According to ML-r2SCAN meta-GGA, monoclinic Y2GeLuO8 in C2 has a conduction-band effective mass of 8.3 m0. At the ML-r2SCAN meta-GGA level, triclinic thallium lithium plutonium sulfide TlLiPuS3 in P-1 shows a conduction-band effective mass of 10.1 m0.